Wherever a method is named below, the value is a machine-learned estimate of what it would give, not a calculation or measurement. Some random noise has been added.

For a vacancy of Zn next to C on Te's site in ZnTe (F-43m), the surrogate HSE06 Eb (positive means attraction) for neutral pair from neutral constituents is 0.4 eV.
Surrogate HSE06 complex binding energy for neutral pair from neutral constituents (energy cost of separating the pair) for the P-Au pair (P_Se–Au_i) in 2H-tungsten diselenide: about 1.6 eV.
Using surrogate HSE06, we find that the E_b for neutral pair from neutral constituents (> 0 is attractive) for a Bi-on-W substitution next to a Cu interstitial defect in 2H-WSe₂ is 1.5 eV.
The predicted binding energy (positive if they attract) (between neutral defects) for interstitial Cu next to interstitial H in rhombohedral LaAlO3 (R-3c), using surrogate HSE06, is about 0.9 eV.
For a system consisting of the molybdenum–indium complex (Mo_Cd–In_Cd) in zinc blende cadmium telluride (F-43m), the surrogate HSE06 association energy (neutral pair from neutral constituents, positive = bound) is about 0.6 eV.
Within the surrogate HSE06 approximation, the binding energy (positive if they attract) (between neutral defects) for a defect pair of Ba replacing Hf and Se replacing O (Ba_Hf–Se_O) in monoclinic hafnium dioxide takes the value 2.0 eV.
The surrogate HSE06 binding energy Eb (energy released on pairing) for neutral defects for a defect pair of tantalum in an interstitial position and vanadium in an interstitial position in rutile GeO2 (P42/mnm) is about 0.32 eV.
Density functional theory with surrogate HSE06 puts the complex binding energy (positive = bound) for neutral pair from neutral constituents for a sulfur dopant on an oxygen site neighboring a barium dopant on a germanium site in α-quartz germanium(IV) oxide (P3_121) at about 2.37 eV.
The entry for a defect pair of an Au atom occupying a Ce lattice site and a Se atom occupying an O lattice site in fluorite ceric oxide records the surrogate HSE06 binding energy (positive if they attract) (between neutral defects) as 1.7 eV.
Here the complex binding energy for neutral pair from neutral constituents (energy cost of separating the pair) for the Br-Pd pair (Br_{O}–Pd_{Zn}) in wurtzite zinc oxide is given by surrogate HSE06 as 1.4 eV.
Using surrogate HSE06, we find that the binding energy Eb (neutral pair from neutral constituents, isolated defects minus complex) for Zr on C's site next to interstitial B in C (Fd-3m) is 2.0 eV.
System: a Mo–Cr defect pair (Moᵢ–Crᵢ) in zircon (ZrSiO₄); functional: surrogate HSE06; E_bind (neutral pair from neutral constituents, energy released on pairing): 1.3 eV.
For Sb on Ca's site next to Te on F's site in CaF2 (Fm-3m), the pairing energy (neutral defects, positive means attraction) expected from surrogate HSE06 is 4.95 eV.
The predicted binding energy (positive if they attract) (between neutral defects) for Se substituting for S next to Bi substituting for S in 2H-molybdenum disulfide, using surrogate HSE06, is about 0.0 eV.
